Estimated by a model fitted to DFT

According to ML-r2SCAN+rVV10, InSe(0001) [P6_3/mmc] deposited on CdO(100) [Fm-3m] has a work of separation of 0.44 J/m².
According to ML-r2SCAN+rVV10, Ru(0001)/TiSi-ended Mn5Si3-structured Ti5Si3(0001) (remark: this method has passed no lab check, and failed one on pairs that react) has a work of separation of 5.32 J/m².
According to ML-r2SCAN+rVV10, La2BiO2(101) [I4/mmm] deposited on ScSi(001) [Cmcm] has a work of separation of 1.42 J/m².
At the ML-r2SCAN+rVV10 level, GaO2H(100) [Pnma] deposited on PbSe(100) [Fm-3m] shows a work of separation of 0.44 J/m².
At the ML-r2SCAN+rVV10 level, P21/c Ag2SiS3(10-1) on P-3m1 La2O3(0001) shows a work of separation of 0.49 J/m².
According to ML-r2SCAN+rVV10, Pbam Ru5Si3(100) on P63/mmc Hf(10-10) has a work of separation of 5.26 J/m².
At the ML-r2SCAN+rVV10 level, Ti(0001) on LiTaO3(10−10) (lithium niobate structure) (remark: this method failed a lab check: a work of adhesion's change between two substrates) shows a work of separation of 2.76 J/m².
According to ML-r2SCAN+rVV10, I4/m Nb5Te4(110) on P4/nmm ZrS(001) has a work of separation of 0.52 J/m².